The following values are all machine-learning estimates of the named functional's results, rather than calculations or measurements. Some random noise has been added.

According to estimated r2SCAN, the best-site segregation energy (interface minus semiconductor interior) for the B_i defect at the interface of Si(111) with an overlayer of Mo (bcc) (remark: an idealized interface) equals about -4.21 eV.
Method: estimated r2SCAN; property: film-substrate work of separation (including relaxation, with the impurity remaining on the surface where it is more stable); structure: A-type sesquioxide-structured La2O3(0001) coated with Pt(111), with nitrogen at an areal density of 5.3 nm^-2 at the boundary (remark: not checked against measurements); value: 0.69 J/m^2.
For the E_bind for neutral defects (positive if bound) of Mg on Ge's site next to interstitial Nb in zinc-blende SiGe (F-43m, an ordered alloy), estimated HSE06 yields 2.2 eV.
Using estimated HSE06, we find that the binding energy E$_{b}$ (energy released on pairing) for neutral defects for W at an interstitial site adjacent to Cl at an interstitial site in carbon (C) (Fd-3m, No. 227) is about 5.44 eV.
Q: What is the estimated r2SCAN relaxed film-substrate work of separation for Ir(111) on HfO2(101) (tetragonal zirconia type) with sulfur at a coverage of 1/4 ML trapped beneath the film (remark: not checked against measurements)? A: about 0.12 J/m^2.
Going by estimated r2SCAN, the interfacial work of separation for the Ru(0001)-on-rutile-structured RuO2(110) interface carrying chlorine impurities at 6.8e14 cm⁻² (remark: not checked against measurements) should be 0.03 J/m^2.
Here the work of adhesion (energy per area to part the interface into relaxed surfaces, leaving the impurity where the energy is lower) for a layer of TiN(001) on a substrate of Ti-terminated 312 MAX-structured Ti3SiC2(0001) with 1/3 ML of boron sandwiched between them (remark: not checked against measurements) is given by estimated r2SCAN as about 3.3 J/m^2.
This section concerns the hydrogen-indium pair ($\mathrm{H_{Ge}}$–$\mathrm{In_{Ge}}$) in Ge, whose binding energy E$_{b}$ (neutral pair from neutral constituents, positive means attraction) in estimated HSE06 is 1.10 eV.
Estimated HSE06 association energy for neutral defects (positive = bound) for a vacancy of O next to interstitial Ag in rutile GeO2 (P42/mnm): about 3.6 eV.
In the case of an overlayer of Pd(111) on orthorhombic perovskite-structured SrSnO3(001) with 8.7e14 fluorine atoms per square centimetre at the buried interface (remark: not checked against measurements), the relaxed film-substrate work of separation from estimated r2SCAN is 1.88 J/m^2.
The predicted stepwise interstitial binding energy for the complex formed when interstitial lithium joins a vacancy decorated with one S on adjacent substitutional sites in diamond cubic elemental silicon (Fd-3m) (remark: all defects neutral), using estimated HSE06, is 2.2 eV.
